Surrogate-model predictions

{"compound": "Ni2B(101)/Cu3Al(100) junction", "method": "surrogate r2SCAN+rVV10", "ideal work of separation (W_sep) [J/m²]": 3.66}
{"compound": "CoSi2(111)/hexagonal ZnS(10-10) junction", "method": "surrogate r2SCAN+rVV10", "remark": "this method failed a lab check: work of separation", "ideal work of separation (W_sep) [J/m²]": 1.12}
{"compound": "fcc Co(110)/ZrSiO4(100) junction", "method": "surrogate r2SCAN+rVV10", "remark": "this method failed a lab check: work of separation", "ideal work of separation (W_sep) [J/m²]": 1}
{"compound": "Nb6C5(021)/Zr(10-10) junction", "method": "surrogate r2SCAN+rVV10", "ideal work of separation (W_sep) [J/m²]": 4.46}
{"compound": "Ce(001) on top of O-terminated PtCoO2(0001) (delafossite type)", "method": "surrogate r2SCAN+rVV10", "remark": "this method has passed no lab check, and failed one on pairs that react", "separation work [J/m²]": 5.24}
{"compound": "NbGa3(112)/NiSi3P4(102) junction", "method": "surrogate r2SCAN+rVV10", "remark": "this method failed a lab check: work of separation", "ideal work of separation (W_sep) [J/m²]": 1.6}
{"compound": "Sc2Te3(001)/tetragonal PbTiO3(100) junction", "method": "surrogate r2SCAN+rVV10", "ideal work of separation (W_sep) [J/m²]": 0.92}
{"compound": "AlB2-type YSi2(10-10)/ZnIn2Se4(100) junction", "method": "surrogate r2SCAN+rVV10", "remark": "this method failed a lab check: work of separation", "ideal work of separation (W_sep) [J/m²]": 0.7}
{"compound": "ThN(100)/ZnAl2Se4(001) junction", "method": "surrogate r2SCAN+rVV10", "remark": "this method failed a lab check: work of separation", "ideal work of separation (W_sep) [J/m²]": 1.77}
{"compound": "Pd(111) on top of Al2SiO5(001) (andalusite type)", "method": "surrogate r2SCAN+rVV10", "remark": "this method failed a lab check: a work of adhesion's change between two substrates", "separation work [J/m²]": 1.02}
{"compound": "LaS(100)/Pd7Se2(001) junction", "method": "surrogate r2SCAN+rVV10", "ideal work of separation (W_sep) [J/m²]": 2.37}
{"compound": "Pt2B(0001)/NbPd3(001) junction", "method": "surrogate r2SCAN+rVV10", "ideal work of separation (W_sep) [J/m²]": 4.57}
{"compound": "Nb2AlC(0001)/Ta4N5(100) junction", "method": "surrogate r2SCAN+rVV10", "ideal work of separation (W_sep) [J/m²]": 3.84}
{"compound": "TaB2(0001)/Pt2Si(100) junction", "method": "surrogate r2SCAN+rVV10", "ideal work of separation (W_sep) [J/m²]": 4.59}
{"compound": "AlInP2(112) [zincblende (110)]/NaScO2(0001) junction", "method": "surrogate r2SCAN+rVV10", "ideal work of separation (W_sep) [J/m²]": 0.51}
{"compound": "La(111) on top of HfSiO4(100) (zircon type)", "method": "surrogate r2SCAN+rVV10", "remark": "this method failed a lab check: a work of adhesion's change between two substrates", "separation work [J/m²]": 1.45}
{"compound": "TiSb2(101)/SnO2(110) junction", "method": "surrogate r2SCAN+rVV10", "remark": "this method failed a lab check: work of separation", "ideal work of separation (W_sep) [J/m²]": 1.48}
{"compound": "SrZn2As2(10-11)/RbSmSe2(10-11) junction", "method": "surrogate r2SCAN+rVV10", "ideal work of separation (W_sep) [J/m²]": 0.55}
{"compound": "Fm-3m Na2Te(110) on I-43d Sc4C3(110)", "method": "surrogate r2SCAN+rVV10", "ideal work of separation (W_sep) [J/m²]": 1.05}
{"compound": "PdSb2(110)/HoMg(110) junction", "method": "surrogate r2SCAN+rVV10", "ideal work of separation (W_sep) [J/m²]": 2.7}
{"compound": "TmTl(111)/Mo2C(010) junction", "method": "surrogate r2SCAN+rVV10", "ideal work of separation (W_sep) [J/m²]": 3.3}
{"compound": "CaF2(110)/CdZnTe2(100) [zincblende (110)] junction", "method": "surrogate r2SCAN+rVV10", "ideal work of separation (W_sep) [J/m²]": 0.27}
{"compound": "Pd(111)/Ni3Ge(111) junction", "method": "surrogate r2SCAN+rVV10", "ideal work of separation (W_sep) [J/m²]": 3.87}
{"compound": "TiSe(10-10)/TaSb2(001) junction", "method": "surrogate r2SCAN+rVV10", "ideal work of separation (W_sep) [J/m²]": 1.74}
{"compound": "Th(111)/Zr5Te4(110) junction", "method": "surrogate r2SCAN+rVV10", "ideal work of separation (W_sep) [J/m²]": 1.57}
{"compound": "K2PtS2(011)/Rb2PtS2(011) junction", "method": "surrogate r2SCAN+rVV10", "ideal work of separation (W_sep) [J/m²]": 0.77}
{"compound": "Mo3Ga(110)/Cu6Sn5(100) junction", "method": "surrogate r2SCAN+rVV10", "ideal work of separation (W_sep) [J/m²]": 3.87}
{"compound": "SrSn(010)/hexagonal La(0001) junction", "method": "surrogate r2SCAN+rVV10", "ideal work of separation (W_sep) [J/m²]": 0.97}
{"compound": "HfH2(101)/Cu3Al(001) junction", "method": "surrogate r2SCAN+rVV10", "ideal work of separation (W_sep) [J/m²]": 2.46}
{"compound": "P63/mmc PtSb(10-11) on P6/mmm MgB2(10-11)", "method": "surrogate r2SCAN+rVV10", "ideal work of separation (W_sep) [J/m²]": 2.23}
{"compound": "Ta(100)/fcc Co(111) junction", "method": "surrogate r2SCAN+rVV10", "ideal work of separation (W_sep) [J/m²]": 4.26}
{"compound": "Cu2SiSe3(010)/La3TaO7(001) junction", "method": "surrogate r2SCAN+rVV10", "ideal work of separation (W_sep) [J/m²]": 1.37}